Calculated results with some random noise added

Q: What does approximate r2SCAN give for the C interstitial carrying total charge +2 in rutile GeO2?
A: The activation energy for migration (in all three dimensions) is 3.27 eV.

Q: What does approximate r2SCAN give for the -3 state of vacancy-mediated Fe_Ga (V_Ga partner) in GaSb (zinc-blende, unpaired electrons: 5)?
A: The migration barrier (in all three dimensions) is 1.49 eV.

Q: What does approximate r2SCAN give for Au on Ni moving with a neighbouring V_Ni in fcc Ni?
A: The migration barrier (in all three dimensions) is 1.18 eV.

Q: What does approximate r2SCAN give for Ni migration by the interstitial mechanism in MoS2 (space group P63/mmc) (bulk 2H, charge 0)?
A: The migration barrier (within the (0 0 1) plane) is 1.05 eV.

Task: estimate the approximate r2SCAN result for Mo atom at an interstitial site [+2] in bixbyite Sc2O3 (unpaired electrons: 2).
Answer: migration enthalpy (in all three dimensions) 2.13 eV

Q: What does approximate HSE06 give for Be in interstitial configuration in charge state +2 in HfZrO4 (space group Pc) (ordered ferroelectric)?
A: The migration barrier (along [1 0 0]) is 1.31 eV.

Q: What does approximate r2SCAN give for diffusing Sn interstitials [+4] in In2O3 (bixbyite) (remark: In r2SCAN a form with the displaced host atom further from the guest, or the host further rearranged, lies up to 0.9 eV below the lowest compact form; The r2SCAN search in 320 sites also met a path whose top is at only about 1.4 eV; The lowest form's or the saddle's largest moves, in the smaller cell and then in HSE06, add up to over 0.8 Å, so HSE06's value is less sure)?
A: The migration energy (in all three dimensions) is 1.41 eV.

Q: What does approximate r2SCAN give for mobile interstitial Br in the +1 charge state in Ge (space group Fd-3m) (diamond-cubic)?
A: The activation energy for migration (in all three dimensions) is 1.7 eV.